Properties predicted by machine learning for known or invented materials (not calculations)

β-Al0.75In0.5Ga0.75O3/β-Al1.25In0.25Ga0.5O3 on β-Ga2O3(010) by an ML model of a dielectric-dependent hybrid with spin–orbit coupling (remark: this method failed a lab check) => valence-band edge of the first layer above that of the second layer 0.2 eV
YxBi1−xScO3 (x = 0.5)/KxNa1−xTaO3 (x = 0.5) interface, pseudomorphic on NaTaO3(001) by an ML model of a dielectric-dependent hybrid with spin–orbit coupling (remark: this method failed a lab check) => valence-band edge of the first layer above that of the second layer 1.3 eV
β-Al2O3/β-(AlxIn1−x)2O3 (x = 0.75) interface, pseudomorphic on β-Ga2O3(010) by an ML model of a dielectric-dependent hybrid with spin–orbit coupling (remark: this method failed a lab check) => valence-band edge of the first layer above that of the second layer 0.1 eV
β-Al1.25In0.25Ga0.5O3/β-(AlxGa1−x)2O3 (x = 0.75) interface, pseudomorphic on β-Al0.75Ga1.25O3(010) by an ML model of a dielectric-dependent hybrid with spin–orbit coupling (remark: this method failed a lab check) => valence-band edge of the first layer above that of the second layer 0.0 eV
AgNbO3/BaSnxGe1−xO3 (x = 0.75) interface, pseudomorphic on BaSnO3(001) by an ML model of a dielectric-dependent hybrid with spin–orbit coupling (remark: this method failed a lab check) => valence-band edge of the first layer above that of the second layer 0.8 eV
BiScO3/KNbO3 on SrTiO3(001) by an ML model of a dielectric-dependent hybrid with spin–orbit coupling (remark: this method failed a lab check) => valence-band edge of the first layer above that of the second layer 0.9 eV
SrHfO3/Ba0.5Sr0.5Zr0.25Hf0.75O3 interface, pseudomorphic on PbHfO3(001) by an ML model of a dielectric-dependent hybrid with spin–orbit coupling (remark: this method failed a lab check) => valence-band edge of the first layer above that of the second layer 0.0 eV
β-(InxGa1−x)2O3 (x = 0.25)/β-(AlxGa1−x)2O3 (x = 0.625) interface, pseudomorphic on β-Al0.25In0.5Ga1.25O3(010) by an ML model of a dielectric-dependent hybrid with spin–orbit coupling (remark: this method failed a lab check) => valence-band edge of the first layer above that of the second layer 0.1 eV